Approximate values from a learned model (not first-principles results)

[ML-r²SCAN+rVV10] CuCd2AlTe4 (I-42m), neutral Te vacancy, Te-rich: defect formation enthalpy ΔHf = 2.78 eV
[ML-r2SCAN meta-GGA] monoclinic Pd2CaSr3 (#12), neutral palladium-site vacancy (VPd), under palladium-rich conditions: defect formation enthalpy ΔHf = 1.25 eV
[ML-r2SCAN meta-GGA] orthorhombic Rh5InAs2 (#71), neutral indium-site vacancy (VIn), under indium-rich conditions: defect formation enthalpy ΔHf = 2.85 eV
[ML-r2SCAN meta-GGA] orthorhombic CaSO4 (#62), neutral calcium-site vacancy (VCa), under calcium-rich conditions: defect formation enthalpy ΔHf = 12.07 eV
[ML-r2SCAN meta-GGA] cubic Fe3ZrB (#221), neutral iron-site vacancy (VFe), under iron-rich conditions: defect formation enthalpy ΔHf = 1.25 eV
[ML-r2SCAN meta-GGA] monoclinic Sn2Hg2Sr (#12), neutral strontium-site vacancy (VSr), under strontium-rich conditions: defect formation enthalpy ΔHf = 2.71 eV
[ML-r2SCAN meta-GGA] orthorhombic Ti3Br4 (#71), neutral titanium-site vacancy (VTi), under titanium-rich conditions: defect formation enthalpy ΔHf = 0.48 eV
[ML-r2SCAN meta-GGA] orthorhombic WMg2SrN4 (#31), neutral strontium-site vacancy (VSr), under strontium-rich conditions: defect formation enthalpy ΔHf = 6.76 eV
[ML-r2SCAN meta-GGA] hexagonal Hf3CaN4 (#194), neutral nitrogen-site vacancy (VN), under nitrogen-rich conditions: defect formation enthalpy ΔHf = 4.03 eV
[ML-r2SCAN meta-GGA] rhombohedral Co2Ge3Se3 (#148), neutral germanium-site vacancy (VGe), under germanium-rich conditions: defect formation enthalpy ΔHf = 2.32 eV
[ML-r2SCAN meta-GGA] Sc2TiN (C2/c), neutral Ti vacancy, Ti-rich: defect formation enthalpy ΔHf = 2.58 eV
[ML-r2SCAN meta-GGA] rhombohedral Ta11CaN12 (#155), neutral tantalum-site vacancy (VTa), under tantalum-rich conditions: defect formation enthalpy ΔHf = 2.38 eV
[ML-r2SCAN meta-GGA] triclinic FeCeGe2 (#2), neutral iron-site vacancy (VFe), under iron-rich conditions: defect formation enthalpy ΔHf = 0.26 eV
[ML-HSE06 hybrid DFT] orthorhombic Sc2SiSe (#63), neutral selenium-site vacancy (VSe), under selenium-rich conditions: defect formation enthalpy ΔHf = 4.28 eV
[ML-r²SCAN+rVV10] rhombohedral Ga4HgAs4Se (#160), neutral selenium-site vacancy (VSe), under selenium-rich conditions: defect formation enthalpy ΔHf = 1.49 eV
[ML-r2SCAN meta-GGA] hexagonal GaCuZr (#194), neutral gallium-site vacancy (VGa), under gallium-rich conditions: defect formation enthalpy ΔHf = 2.80 eV
[ML-r2SCAN meta-GGA] orthorhombic Pt2NbO (#65), neutral niobium-site vacancy (VNb), under niobium-rich conditions: defect formation enthalpy ΔHf = 2.65 eV
[ML-r2SCAN meta-GGA] monoclinic Ta3AgO8 (#14), neutral oxygen-site vacancy (VO), under oxygen-rich conditions: defect formation enthalpy ΔHf = 4.95 eV
[ML-r2SCAN meta-GGA] orthorhombic MnSi2 (#60), neutral manganese-site vacancy (VMn), under manganese-rich conditions: defect formation enthalpy ΔHf = 2.56 eV
[ML-r2SCAN meta-GGA] monoclinic IrEu3C4 (#12), neutral carbon-site vacancy (VC), under carbon-rich conditions: defect formation enthalpy ΔHf = 1.35 eV
[ML-r²SCAN+rVV10] ScPd2Ga (Fm-3m), neutral Sc vacancy, Sc-rich: defect formation enthalpy ΔHf = 2.46 eV
[ML-r²SCAN+rVV10] tetragonal BeMgTe2 (#122), neutral tellurium-site vacancy (VTe), under tellurium-rich conditions: defect formation enthalpy ΔHf = 4.08 eV
[ML-r2SCAN meta-GGA] monoclinic Hf2ScN (#10), neutral hafnium-site vacancy (VHf), under hafnium-rich conditions: defect formation enthalpy ΔHf = 3.36 eV
[ML-r2SCAN meta-GGA] rhombohedral ZrHf12N7 (#148), neutral nitrogen-site vacancy (VN), under nitrogen-rich conditions: defect formation enthalpy ΔHf = 3.61 eV
[ML-r²SCAN+rVV10] Hf2PNSe (R3m), neutral N vacancy, N-rich: defect formation enthalpy ΔHf = 3.86 eV
[ML-r2SCAN meta-GGA] rhombohedral Al6Au7Rh (#160), neutral gold-site vacancy (VAu), under gold-rich conditions: defect formation enthalpy ΔHf = 0.18 eV
[ML-r2SCAN meta-GGA] LaMoSn (I41md), neutral La vacancy, La-rich: defect formation enthalpy ΔHf = 3.55 eV
[ML-r2SCAN meta-GGA] monoclinic Fe2Ca2Ge2C (#12), neutral carbon-site vacancy (VC), under carbon-rich conditions: defect formation enthalpy ΔHf = 1.38 eV
[ML-r2SCAN meta-GGA] tetragonal ScHfC2 (#123), neutral carbon-site vacancy (VC), under carbon-rich conditions: defect formation enthalpy ΔHf = -0.30 eV
[ML-r2SCAN meta-GGA] tetragonal Au2SrS4 (#88), neutral sulfur-site vacancy (VS), under sulfur-rich conditions: defect formation enthalpy ΔHf = 1.66 eV
[ML-r²SCAN+rVV10] hexagonal Al2SSe (#187), neutral aluminum-site vacancy (VAl), under aluminum-rich conditions: defect formation enthalpy ΔHf = 2.52 eV
[ML-r2SCAN meta-GGA] orthorhombic PtMg2Nd6O12 (#64), neutral oxygen-site vacancy (VO), under oxygen-rich conditions: defect formation enthalpy ΔHf = 4.05 eV